Q: What does ML-r2SCAN+rVV10 give for Fm-3m NaCl(110) on I4/mmm Ca2ZnN2(001) (remark: this method failed a lab check)?
A: The ideal work of separation is 0.51 J/m².

Task: estimate the ML-r2SCAN+rVV10 result for the P-421m barium trisulfide (001)/I4/mmm CsAuCl3(001) interface (remark: this method failed a lab check).
Answer: ideal work of separation 0.24 J/m²

Q: What does ML-r2SCAN+rVV10 give for the P4/mmm MnIr(101)/R-3m Sr3P2O8(0001) interface (remark: this method failed a lab check)?
A: The ideal work of separation is 0.70 J/m².

Task: estimate the ML-r2SCAN+rVV10 result for P213 RhSi(110) on I-42d CuGaS2(110) (remark: this method failed a lab check).
Answer: ideal work of separation 1.09 J/m²

Task: estimate the ML-r2SCAN+rVV10 result for the P63/mcm Sc5Ge3(10-10)/I-42d copper gallium diselenide (110) interface (remark: this method failed a lab check).
Answer: ideal work of separation 2.20 J/m²

Task: estimate the ML-r2SCAN+rVV10 result for the Pm-3m BaMoO3(100)/Pm-3m Ti3InN(100) interface (remark: this method failed a lab check).
Answer: ideal work of separation 4.19 J/m²

Q: What does ML-r2SCAN+rVV10 give for P63/mcm Nb5N6(0001) on F-43m CuI(110) (remark: this method failed a lab check)?
A: The ideal work of separation is 1.19 J/m².

Q: What does ML-r2SCAN+rVV10 give for the I4/mmm tungsten disilicide (001)/I41/amd indium sulfide (001) interface (remark: this method failed a lab check)?
A: The ideal work of separation is 1.29 J/m².

Task: estimate the ML-r2SCAN+rVV10 result for the P-4m2 InGaP2(100) [zincblende (110)]/P21 HZO(001) [ferroelectric hafnia (100)] interface (remark: this method failed a lab check).
Answer: ideal work of separation 0.84 J/m²

Q: What does ML-r2SCAN+rVV10 give for Pm-3m ScPt3(110) on F-43m GaN(110) (remark: this method failed a lab check)?
A: The ideal work of separation is 2.57 J/m².

Q: What does ML-r2SCAN+rVV10 give for the Fm-3m lead selenide (110)/Pm-3m CoGa(110) interface (remark: this method failed a lab check)?
A: The ideal work of separation is 1.41 J/m².

Q: What does ML-r2SCAN+rVV10 give for the Pm-3m ruthenium aluminide (100)/F-43m indium phosphide (100) interface (remark: this method failed a lab check)?
A: The ideal work of separation is 4.39 J/m².

Q: What does ML-r2SCAN+rVV10 give for the Fd-3m gadolinium titanate (100)/F-43m boron antimonide (100) interface (remark: this method failed a lab check)?
A: The ideal work of separation is 1.50 J/m².

Q: What does ML-r2SCAN+rVV10 give for P-6m2 WN(10-12) on F-43m Li2AgSb(100) (remark: this method failed a lab check)?
A: The ideal work of separation is 2.37 J/m².

Task: estimate the ML-r2SCAN+rVV10 result for Pm-3m Ti3AlC(110) on R-3c Cr2O3(0001) (remark: this method failed a lab check).
Answer: ideal work of separation 4.01 J/m²

Task: estimate the ML-r2SCAN+rVV10 result for the Fm-3m tin telluride (100)/Fm-3m titanium nitride (100) interface (remark: this method failed a lab check).
Answer: ideal work of separation 0.77 J/m²

Task: estimate the ML-r2SCAN+rVV10 result for the Im-3m sodium(100)/I41/amd dimolybdenum nitride (101) interface (remark: this method failed a lab check).
Answer: ideal work of separation 1.54 J/m²

Q: What does ML-r2SCAN+rVV10 give for the P21/m zirconium triselenide (001)/Cmc21 Mg2PN3(100) interface (remark: this method failed a lab check)?
A: The ideal work of separation is 0.50 J/m².

Q: What does ML-r2SCAN+rVV10 give for the P-3m1 neodymium oxysulfide (0001)/Fm-3m iridium(111) interface (remark: this method failed a lab check)?
A: The ideal work of separation is 1.72 J/m².

Task: estimate the ML-r2SCAN+rVV10 result for the P4/nmm zirconium silicon sulfide (001)/I41/amd dimolybdenum nitride (001) interface (remark: this method failed a lab check).
Answer: ideal work of separation 1.63 J/m²

Task: estimate the ML-r2SCAN+rVV10 result for Pm-3m YZn(100) on Pm-3n W(100) (remark: this method failed a lab check).
Answer: ideal work of separation 4.33 J/m²

Q: What does ML-r2SCAN+rVV10 give for the P-3m1 dititanium oxide (01-11)/P43212 zinc diphosphide (001) interface, coincidence cell 2 (remark: this method failed a lab check)?
A: The ideal work of separation is 1.85 J/m².

Q: What does ML-r2SCAN+rVV10 give for the Fm-3m Co2MnGe(100)/C2/m yttrium disilicate (110) interface (remark: this method failed a lab check)?
A: The ideal work of separation is 1.37 J/m².

Q: What does ML-r2SCAN+rVV10 give for the P21/c lanthanum oxyorthosilicate (010)/Ia-3 lanthanum oxide (110) interface (remark: this method failed a lab check)?
A: The ideal work of separation is 1.28 J/m².

Q: What does ML-r2SCAN+rVV10 give for the P4/mmm CuAu(001)/Pm-3m YbHg(110) interface (remark: this method failed a lab check)?
A: The ideal work of separation is 2.74 J/m².

Q: What does ML-r2SCAN+rVV10 give for the Fm-3m platinum(100)/Pc Ag2ZnSiS4(010) interface (remark: this method failed a lab check)?
A: The ideal work of separation is 1.81 J/m².

Task: estimate the ML-r2SCAN+rVV10 result for the F-43m copper(I) iodide (110)/I-4 InPS4(100) interface (remark: this method failed a lab check).
Answer: ideal work of separation 0.25 J/m²

Q: What does ML-r2SCAN+rVV10 give for I4/mmm K2MgH4(001) on I-42d ZnGeAs2(100) (remark: this method failed a lab check)?
A: The ideal work of separation is 0.64 J/m².

Q: What does ML-r2SCAN+rVV10 give for the Cmcm zirconium disilicide (010)/C2/c Cu6Sn5(110) interface (remark: this method failed a lab check)?
A: The ideal work of separation is 2.46 J/m².

Task: estimate the ML-r2SCAN+rVV10 result for the Pm-3m TbMg(110)/I-42d copper gallium diselenide (110) interface (remark: this method failed a lab check).
Answer: ideal work of separation 2.19 J/m²

Q: What does ML-r2SCAN+rVV10 give for the I41/amd tin(100)/Cmcm tantalum monoboride (010) interface, coincidence cell 3 (remark: this method failed a lab check)?
A: The ideal work of separation is 3.59 J/m².

Q: What does ML-r2SCAN+rVV10 give for the P63/mmc carbon(0001)/Cmc21 Ca3Ti2O7(110) interface (remark: this method failed a lab check)?
A: The ideal work of separation is 0.32 J/m².